Neural-network predictions for possibly hypothetical materials.

Task: estimate the ML-DFT (r2SCAN) result for glassy (GeO2)0.788(Sc2O3)0.127(Nb2O5)0.085 (remark: a learned potential made the glass).
Answer: static dielectric constant 10

Q: What does ML-DFT (r2SCAN) give for a film of crystalline ReY on amorphous Al2O3, with 2 interfacial O atoms per nm² (remark: a learned potential made the glass; this method failed a lab check)?
A: The effective work function is 3.2 eV.